Q: What does ML-r2SCAN+rVV10 with HSE06 band edges give for a Cmc2$_1$ aluminum tetraoxycarbide (010)/P6$_3$/mmc tungsten diselenide (0001) junction?
A: The valence band lineup (Al$_4$CO$_4$ measured from WSe$_2$) is -3.3 eV.

Q: What does ML-r2SCAN+rVV10 with HSE06 band edges give for R-3m Ge4As2Te7(0001) on P-4m2 InGaP2(100) [zincblende (110)]?
A: The valence band lineup (Ge$_4$As$_2$Te$_7$ measured from InGaP$_2$) is 0.6 eV.

Task: estimate the ML-r2SCAN+rVV10 with HSE06 band edges result for a Fm$\bar{3}$m sodium selenide (110)/Imma silicon triboride (110) junction.
Answer: valence band lineup (Na$_2$Se measured from SiB$_3$) -1.2 eV

Task: estimate the ML-r2SCAN+rVV10 with HSE06 band edges result for a Fdd2 palladium tetrafluoride (100)/F$\bar{4}$3m zinc sulfide (100) junction.
Answer: valence band lineup (PdF$_4$ measured from ZnS) -1.2 eV